1. cubic MgAg(100)/monoclinic Y2Si2O7(110): ML-r²SCAN+rVV10 with HSE06 band edges (remark: this method failed a lab check) electron barrier 1.15 eV
2. amorphous Ga27Ge30Te43: ML-r²SCAN+rVV10 (remark: a learned potential made the glass) Young's modulus 40.6 GPa
3. As1 La1 O6 Zn2 (C2/c): ML-r²SCAN formation energy -2.07 eV/atom
4. Dy1 La1 O8 P2 (P1): an ML model of an optimally tuned hybrid with spin-orbit coupling (remark: 4f levels left out) predicted band gap 8.87 eV
5. amorphous As27Li50Se23: ML-r²SCAN+rVV10 (remark: a learned potential made the glass) Young's modulus 37.2 GPa
6. Bi(0001) on Hf-terminated SrHfO3(101) (orthorhombic perovskite type): ML-r²SCAN+rVV10 with HSE06 band edges electron barrier 3.20 eV
7. amorphous Ge33Ag11Te56: ML-r²SCAN+rVV10 (remark: a learned potential made the glass) density 5.91 g/cm³
8. In0.5625Al0.4375As0.4375Sb0.5625/In0.625Al0.375As0.8125P0.1875 grown on In0.375Ga0.625As(001): ML-HSE06 + SOC (remark: this method failed a lab check) hole barrier from the first layer into the second 0.78 eV
9. Fe4 Si2 Ti1 Zn1 (P4/mmm): ML-r²SCAN predicted band gap 0.00 eV
10. YZn3Si3BiPb (Cm): ML-r²SCAN plasma frequency 2.60 eV
11. ZnO(10-10)–VGe2 interface: ML-r²SCAN with HSE06 band edges (remark: this method failed a lab check) electron barrier -0.16 eV
12. (311)-oriented Cl2 F1 K1 Na2 surface (P213): ML-r²SCAN+rVV10 surface energy 0.43 J/m2
13. Ag1 F6 Mg1 Sb1 (P-3): ML-r²SCAN+U bulk modulus 45.9 GPa
14. Ge1 Pt4 Sr2 Zn3 (P6/mmm): ML-r²SCAN bulk modulus 104 GPa
15. K6BaRa3Np2O12 (P1): ML-r²SCAN hole mass 22.8 m_e
16. Mo1 O5 Te1 (P21/m): ML-r²SCAN+rVV10 formation energy -1.66 eV/atom
17. δ-Ni2Si(100)/half-Heusler TaRuSb(110) interface: ML-r²SCAN+rVV10 (remark: this method failed a lab check) work of separation 3.56 J/m²
18. Fr4UCl7 (C2/m): ML-r²SCAN+U formation energy -2.23 eV/atom
19. C16H14NaO6 (P21/c): ML-HSE predicted band gap 3.45 eV
20. LiGa2SbSe2 (P63mc): ML-r²SCAN and r²SCAN+rVV10 electronic permittivity 7.99
21. In0.4375Ga0.5625As0.75P0.25/InAs grown on ZnTe(110): ML-HSE06 + SOC (remark: this method failed a lab check) electron barrier from the first layer into the second 0.00 eV
22. Al1 Cu1 La8 Sb6 (P-4m2): ML-r²SCAN+rVV10 plasma frequency 1.98 eV
23. (100)-oriented P1 Si1 Zn1 surface (C2/m): ML-r²SCAN+rVV10 surface energy 0.54 J/m2
24. Mg (I4/mmm), dilute solid solution of yttrium: ML-r²SCAN heat of solution from its element 0.03 eV